Estimated by a model fitted to DFT

estimated HSE06 gives As on P's site next to Si on In's site in zinc-blende InP an energy gain upon As_P(0) + Si_In(+1) → As_P–Si_In(+1) of 0.04 eV.
ML-predicted HSE06 gives W substituting for La as a nearest neighbour of Hf on the La sublattice in hexagonal La2O3 a binding energy of the complex formed via Hf_La(+1) + W_La(+1) → Hf_La–W_La(+2) of 0.26 eV.
ML-estimated HSE06 gives a nearest-neighbor pair of an extra, interstitial Cl atom and Ti on the Mo site in bulk 2H-MoS2 a pair binding energy (Ti_Mo(-1) + Cl_i(+1) → Ti_Mo–Cl_i(0)) of 1.15 eV.
ML-HSE06 predicts that a complex of a vacancy left by a missing Si atom and substitutional Mg on the Si site at nearest-neighbour separation in low quartz (SiO2) has a binding energy (positive if they attract) (Mg_Si(-1) + v_Si(0) → Mg_Si–v_Si(-1)) of 2.79 eV.
surrogate HSE06 gives a complex of Sb occupying one Ge site and one Ga atom in place of a host Ge atom at nearest-neighbour separation in α-Ge a binding energy (positive if they attract) (Fermi level at mid-gap) of 0.44 eV.
ML-estimated HSE06 gives Ga on N's site next to Sn on Si's site in beta-Si3N4 a binding energy of the complex formed via Ga_N(-1) + Sn_Si(-2) → Ga_N–Sn_Si(-3) of -0.03 eV.
estimated HSE06 gives substitutional O on the Te site as a nearest neighbour of La on the Cd sublattice in zinc-blende CdTe a binding energy (positive if they attract) (Fermi level at mid-gap) of 0.45 eV.
surrogate HSE06 gives the first-neighbour pair formed by Ta occupying one Hf site and Lu on the Hf sublattice in polar orthorhombic HfO2 a reaction energy gain for Lu_Hf(-1) + Ta_Hf(-5) → Lu_Hf–Ta_Hf(-6) of -0.5 eV.